Surrogate-model predictions for known or invented materials

[ML-r2SCAN+rVV10 shifted to the HSE06 gap] K2Y3PaIn3Se9 (P-1): ideal PCE at 0.5 μm absorber thickness (direct transitions only) = 18 %
[ML-r2SCAN+rVV10 shifted to the HSE06 gap] PuSrLiO₃ (Cmcm): ideal PCE at 0.5 μm absorber thickness (direct transitions only) = 17 %
[ML-r2SCAN shifted to the HSE06 gap] Pb₃B₄O₉ (Pmn2₁): ideal PCE at 0.5 μm absorber thickness (direct transitions only) = 0 %
[ML-r2SCAN shifted to the HSE06 gap] RaCuCO₃F₂ (Pbcm): ideal PCE at 0.5 μm absorber thickness (direct transitions only) = 0 %
[ML-r2SCAN+rVV10 shifted to the HSE06 gap] Y₂CaPo₄ (P2/m): ideal PCE at 0.5 μm absorber thickness (direct transitions only) = 11 %
[ML-r2SCAN shifted to the HSE06 gap] ZnGeP₂O₈ (C2/m): ideal PCE at 0.5 μm absorber thickness (direct transitions only) = 0 %
[ML-r2SCAN+rVV10 shifted to the HSE06 gap] Sr2Tl4I4ClF3 (C2/m): ideal PCE at 0.5 μm absorber thickness (direct transitions only) = 1 %
[ML-r2SCAN+rVV10 shifted to the HSE06 gap] Rb₂Th₂TaTe₃AuSe₃ (P1): ideal PCE at 0.5 μm absorber thickness (direct transitions only) = 24 %
[ML-r2SCAN+rVV10 shifted to the HSE06 gap] ZrIn₂Br₄Cl₂ (C2/m): ideal PCE at 0.5 μm absorber thickness (direct transitions only) = 2 %
[ML-r2SCAN shifted to the HSE06 gap] Mg₇CaGe₈O₂₄ (P1): ideal PCE at 0.5 μm absorber thickness (direct transitions only) = 0 %
[ML-r2SCAN shifted to the HSE06 gap+SOC] NaCs₅I₆ (C2/m): ideal PCE at 0.5 μm absorber thickness (direct transitions only) = 0 %
[ML-r2SCAN shifted to the HSE06 gap] CoMgF₆ (R-3): ideal PCE at 0.5 μm absorber thickness (direct transitions only) = 0 %
[ML-r2SCAN+rVV10 shifted to the HSE06 gap] Si7H6CsNO2 (Pna21): ideal PCE at 0.5 μm absorber thickness (direct transitions only) = 2 %
[ML-r2SCAN+rVV10 shifted to the HSE06 gap] C₂₀H₂₂CuN₄O₈ (P-1): ideal PCE at 0.5 μm absorber thickness (direct transitions only) = 0 %
[ML-r2SCAN+rVV10 shifted to the HSE06 gap] Ce₆H₁₃InO₃ (P1): ideal PCE at 0.5 μm absorber thickness (direct transitions only) = 17 %
[ML-r2SCAN shifted to the HSE06 gap] RhIn₂Y₃AcO₁₀ (P-1): ideal PCE at 0.5 μm absorber thickness (direct transitions only) = 6 %
[ML-r2SCAN+rVV10 shifted to the HSE06 gap] Cs8Ta3TiCl24 (R3): ideal PCE at 0.5 μm absorber thickness (direct transitions only) = 10 %
[ML-r2SCAN shifted to the HSE06 gap] CaMgRh2O5 (Pbam): ideal PCE at 0.5 μm absorber thickness (direct transitions only) = 5 %
[ML-r2SCAN shifted to the HSE06 gap+SOC] Th₂YLiN₄ (Cmcm): ideal PCE at 0.5 μm absorber thickness (direct transitions only) = 14 %
[ML-r2SCAN+rVV10 shifted to the HSE06 gap] AlCd₃CuTe₅ (P1): ideal PCE at 0.5 μm absorber thickness (direct transitions only) = 26 %
[ML-r2SCAN shifted to the HSE06 gap] Ba4Ti6VBO20 (P-1): ideal PCE at 0.5 μm absorber thickness (direct transitions only) = 0 %
[ML-r2SCAN+rVV10 shifted to the HSE06 gap] Sr₂I₃Br (P-3m1): ideal PCE at 0.5 μm absorber thickness (direct transitions only) = 0 %
[ML-r2SCAN+rVV10 shifted to the HSE06 gap] GaHfF7 (P63/mmc): ideal PCE at 0.5 μm absorber thickness (direct transitions only) = 0 %
[ML-r2SCAN+rVV10 shifted to the HSE06 gap] Al₂TeSCl₂ (Cm): ideal PCE at 0.5 μm absorber thickness (direct transitions only) = 0 %
[ML-r2SCAN shifted to the HSE06 gap] FrNI₂ (P1): ideal PCE at 0.5 μm absorber thickness (direct transitions only) = 3 %
[ML-r2SCAN shifted to the HSE06 gap] W₂AgGdO₈ (Pc): ideal PCE at 0.5 μm absorber thickness (direct transitions only) = 0 %
[ML-r2SCAN+U shifted to the HSE06 gap] IrMnB₃O₇ (Cmme): ideal PCE at 0.5 μm absorber thickness (direct transitions only) = 2 %
[ML-r2SCAN+rVV10 shifted to the HSE06 gap] Mg₂OCN₂ (P4/mmm): ideal PCE at 0.5 μm absorber thickness (direct transitions only) = 0 %
[ML-r2SCAN+rVV10 shifted to the HSE06 gap] BiAsS₃ (Pnma): ideal PCE at 0.5 μm absorber thickness (direct transitions only) = 25 %
[ML-r2SCAN shifted to the HSE06 gap] NbVScO₆ (P4₂nm): ideal PCE at 0.5 μm absorber thickness (direct transitions only) = 5 %
[ML-r2SCAN+rVV10 shifted to the HSE06 gap] (C₆H₁₀S₄N₂)F₂ (P-1): ideal PCE at 0.5 μm absorber thickness (direct transitions only) = 0 %
[ML-r2SCAN+rVV10 shifted to the HSE06 gap] C₃₂H₂₀Cl₄Na₂Nb₂O₈ (C2/m): ideal PCE at 0.5 μm absorber thickness (direct transitions only) = 5 %